Surrogate-model predictions

With estimated HSE06, we obtain for a nearest-neighbor pair of a vacancy on the Hf site and Mo in place of one Hf atom in monoclinic HfO2 a binding energy of the complex formed via Mo_Hf(+2) + v_Hf(-1) → Mo_Hf–v_Hf(+1) of 0.82 eV.
Calculations on Nb substituting for Si directly beside P occupying one Si site in α-quartz SiO2 with ML-HSE06 yield a complex binding energy with E_F at the conduction band's bottom of 0.56 eV.
With ML-estimated HSE06, we obtain for a nearest-neighbor pair of an extra, interstitial Cu atom and a Be atom occupying a Ga site in wurtzite GaN a E_B (neutral) of 4.17 eV.
Calculations on Sn at a site normally held by Si as a nearest neighbour of the Al-on-Si substitution in β-Si3N4 with estimated HSE06 yield a binding energy (positive if they attract) (Al_Si(0) + Sn_Si(0) → Al_Si–Sn_Si(0)) of 0 eV.
Calculations on the O_i defect and an interstitial K atom side by side in α-Al2O3 with ML-HSE06 yield a neutral complex dissociation energy of 4.43 eV.
With ML-estimated HSE06, we obtain for yttrium at a zirconium site paired with an oxygen interstitial in Hf0.5Zr0.5O2 in hafnia's polar orthorhombic form, with Hf and Zr in alternate (001) planes (remark: shallow levels aren't counted) a position of the +1/-1 level above the VBM of 1.15 eV.
Calculations on Al on the Mo site next to an O atom occupying a S site in bulk 2H-MoS2 with ML-HSE06 yield a E_B (neutral) of 0.41 eV.
Calculations on Br on the O sublattice in the first coordination shell of one N atom in place of a host O atom in hafnon (HfSiO4) with ML-predicted HSE06 (remark: shallow levels aren't counted) yield a E(+1/0) − E_VBM of 2.3 eV.
With estimated HSE06, we obtain for Ca on Sr's site next to W on Ti's site in tetragonal SrTiO3 in I4/mcm a binding energy (positive if they attract) (Fermi level at the conduction band's bottom) of -0.14 eV.
With ML-predicted HSE06, we obtain for a nearest-neighbor pair of an extra, interstitial Si atom and a Ni_i interstitial in diamond cubic Si in Fd-3m a neutral complex dissociation energy of 0.79 eV.
Calculations on the 1NN complex of substitutional Sn on the In site with Y substituting for Ga in InGaZnO4 in P2/m (an ordered alloy) with ML-HSE06 yield a binding energy of the pair in charge state +1 of 0.04 eV.
Calculations on interstitial Au, q = +3 in fluorite CaF2 with ML-r2SCAN yield a diffusion barrier of 2.31 eV.
Calculations on N substituting for O adjacent to Mo substituting for Ga in beta-Ga2O3 with ML-HSE06 yield a binding energy for all-neutral constituents of 1.5 eV.
Calculations on Ba occupying one Ga site immediately neighbouring B on the Ga sublattice in zinc-blende GaAs with ML-estimated HSE06 yield a binding energy at E_F = the valence band's top of 0.54 eV.
Calculations on the Pd_Si-Sb_Si pair in 4H-SiC with ML-HSE06 (remark: shallow levels aren't counted) yield a distance of the 0/-1 level below the conduction band of 1.15 eV.
With estimated HSE06, we obtain for a nearest-neighbor pair of nitrogen substituting for oxygen and substitutional arsenic on the oxygen sublattice in wurtzite ZnO a binding energy in the neutral charge state of 1 eV.
Calculations on the Mn interstitial adjacent to Na on the Ti sublattice in rutile (TiO2) with estimated HSE06 yield a fixed-charge binding energy (q = +1) of 1.17 eV.
With ML-predicted HSE06, we obtain for Cl on O's site next to interstitial Li in monoclinic ZrO2 (remark: shallow levels aren't counted) a transition level below conduction band (+2/+1) of 0.55 eV.
With ML-predicted HSE06, we obtain for the first-neighbour pair formed by the Mg_Ga substitutional defect and Si occupying one Ga site in zinc-blende GaSb in F-43m a charge-neutral pair binding energy of 1.01 eV.
With ML-predicted HSE06, we obtain for a complex of carbon substituting for silicon and a nitrogen atom at an interstitial site in zinc-blende SiGe in F-43m (an ordered alloy) a binding energy (positive if they attract) (between neutral defects) of 0.83 eV.
Calculations on C on La's site next to N on O's site in hexagonal La2O3 with estimated HSE06 (remark: shallow levels aren't counted) yield an energy of the -2/-4 transition above the valence band top of 4.33 eV.
With surrogate HSE06, we obtain for substitutional Lu on the Si site paired with substitutional Y on the Zr site at nearest-neighbour distance in zircon-type ZrSiO4 a binding energy (positive if they attract) (Lu_Si(+1) + Y_Zr(-1) → Lu_Si–Y_Zr(0)) of 0.53 eV.
Calculations on a single Cu interstitial as a nearest neighbour of substitutional I on the Te site in sphalerite-type CdTe with ML-estimated HSE06 yield a neutral-state association energy of -0.1 eV.
With surrogate r2SCAN, we obtain for F_i^+1 in Y2O3 in Ia-3 (bixbyite) a long-range migration barrier of 1.96 eV.
With estimated HSE06, we obtain for a complex of Fe at a W site and In on the W site in 2H-WSe2 in P63/mmc (remark: shallow levels aren't counted) a -1/-2 thermodynamic level (from VBM) of 0.63 eV.
With ML-predicted HSE06, we obtain for Sr in place of one Ga atom beside Na replacing a Ga atom in In0.5Ga0.5As, with In and Ga in alternate (001) planes (the real alloy is mostly random) (remark: shallow levels aren't counted) a 0/-1 charge-state transition energy above the VBM of 0.17 eV.
With ML-HSE06, we obtain for mobile interstitial Mn carrying total charge 0 in InP in F-43m (zinc-blende) a kinetic barrier to long-range diffusion of 0.72 eV.